Estimates, from a fitted model

Columns: ML-estimated workfunction [electronvolts]; ML-estimated formation enthalpy [eV/atom]; ML-estimated Debye temperature θ_D [K]; ML-estimated polycrystalline shear modulus [GPa]
Nb2SnTe4: 4.49 -0.54 200 30.7
Rb3As5O14: 5.09 -1.68 360 34.0
La0.95Sr0.05B6: 2.76 -0.55 740 124